# Output of a DFT surrogate

## 1L SnSe₂ in contact with NbN(100)
ML-r2SCAN+rVV10 with HSE06 band edges results
remark: this method failed a lab check
n-type SBH: 0.02 eV

## 1L MoSe₂ in contact with NbS₂
ML-r2SCAN+rVV10 with HSE06 band edges results
remark: this method failed a lab check
n-type SBH: 1.76 eV

## 1L ZrSe₃ in contact with Cu(100)
ML-r2SCAN+rVV10 with HSE06 band edges results
remark: this method failed a lab check
n-type SBH: 0.27 eV

## 1L ZrS₃ in contact with Al(100)
ML-r2SCAN+rVV10 with HSE06 band edges results
remark: this method failed a lab check
n-type SBH: 0.11 eV

## 1L PbI₂ in contact with Os(101̄0)
ML-r2SCAN+rVV10 with HSE06 band edges results
remark: this method failed a lab check
n-type SBH: 0.22 eV

## monolayer WSSe (Se side down) on Rh(100)
ML-r2SCAN+rVV10 with HSE06 band edges results
remark: this method failed a lab check
n-type SBH: 1.11 eV

## 1L Bi₂Te₃ in contact with RuAl(110)
ML-r2SCAN+rVV10 with HSE06 band edges results
remark: this method failed a lab check
n-type SBH: -0.53 eV

## 1L HfSe₂ in contact with HfN(100)
ML-r2SCAN+rVV10 with HSE06 band edges results
remark: this method failed a lab check
n-type SBH: 0.13 eV

## 1L MoSSe (S side down) in contact with NbS₂
ML-r2SCAN+rVV10 with HSE06 band edges results
remark: this method failed a lab check
n-type SBH: 1.55 eV

## 1L MoS₂ in contact with TaS₂
ML-r2SCAN+rVV10 with HSE06 band edges results
remark: this method failed a lab check
n-type SBH: 1.71 eV

## monolayer PdSe2 on RuAl(110)
ML-r2SCAN+rVV10 with HSE06 band edges results
remark: this method failed a lab check
n-type SBH: 1.00 eV

## monolayer MoS2 on Td-WTe2
ML-r2SCAN+rVV10 with HSE06 band edges results
remark: this method failed a lab check
n-type SBH: 0.52 eV

## 1L WSi₂N₄ in contact with PtTe₂
ML-r2SCAN+rVV10 with HSE06 band edges results
remark: this method failed a lab check
n-type SBH: 1.36 eV

## 1L InSe in contact with NbC(100)
ML-r2SCAN+rVV10 with HSE06 band edges results
remark: this method failed a lab check
n-type SBH: -0.02 eV

## monolayer InSe on CoSi2(111)
ML-r2SCAN+rVV10 with HSE06 band edges results
remark: this method failed a lab check
n-type SBH: 0.74 eV

## 1L WSi₂N₄ in contact with NiTe₂
ML-r2SCAN+rVV10 with HSE06 band edges results
remark: this method failed a lab check
n-type SBH: 1.59 eV

## monolayer phosphorene on As(01-12)
ML-r2SCAN+rVV10 with HSE06 band edges results
remark: this method failed a lab check
n-type SBH: 0.61 eV

## 1L GaSe in contact with Re(0001)
ML-r2SCAN+rVV10 with HSE06 band edges results
remark: this method failed a lab check
n-type SBH: 0.74 eV

## monolayer SnSe2 on VN(100)
ML-r2SCAN+rVV10 with HSE06 band edges results
remark: this method failed a lab check
n-type SBH: 0.04 eV

## 1L PtS₂ in contact with Cd(101̄0)
ML-r2SCAN+rVV10 with HSE06 band edges results
remark: this method failed a lab check
n-type SBH: 0.72 eV

## monolayer SnSe2 on MoSi2(110)
ML-r2SCAN+rVV10 with HSE06 band edges results
remark: this method failed a lab check
n-type SBH: 0.10 eV

## 1L h-BN in contact with As(0001)
ML-r2SCAN+rVV10 with HSE06 band edges results
remark: this method failed a lab check
n-type SBH: 3.28 eV

## 1L α-In₂Se₃ (octahedral In down) in contact with W(110)
ML-r2SCAN+rVV10 with HSE06 band edges results
remark: this method failed a lab check
n-type SBH: 0.22 eV

## 1L PbI₂ in contact with Bi(0001)
ML-r2SCAN+rVV10 with HSE06 band edges results
remark: this method failed a lab check
n-type SBH: -0.09 eV

## 1L MoTe₂ in contact with Rh(111)
ML-r2SCAN+rVV10 with HSE06 band edges results
remark: this method failed a lab check
n-type SBH: 0.81 eV

## 1L Bi₂Te₃ in contact with Ag(100)
ML-r2SCAN+rVV10 with HSE06 band edges results
remark: this method failed a lab check
n-type SBH: -0.81 eV

## 1L MoTe₂ in contact with MoSi₂(110)
ML-r2SCAN+rVV10 with HSE06 band edges results
remark: this method failed a lab check
n-type SBH: 0.51 eV

## monolayer PdSe2 on Os(10-10)
ML-r2SCAN+rVV10 with HSE06 band edges results
remark: this method failed a lab check
n-type SBH: 1.18 eV

## monolayer MoSe2 on Bi(01-12)
ML-r2SCAN+rVV10 with HSE06 band edges results
remark: this method failed a lab check
n-type SBH: 0.55 eV

## 1L PbI₂ in contact with PtTe
ML-r2SCAN+rVV10 with HSE06 band edges results
remark: this method failed a lab check
n-type SBH: 0.56 eV

## 1L BiOCl in contact with CuZn(110)
ML-r2SCAN+rVV10 with HSE06 band edges results
remark: this method failed a lab check
n-type SBH: -0.12 eV

## 1L h-BN in contact with VS₂
ML-r2SCAN+rVV10 with HSE06 band edges results
remark: this method failed a lab check
n-type SBH: 3.99 eV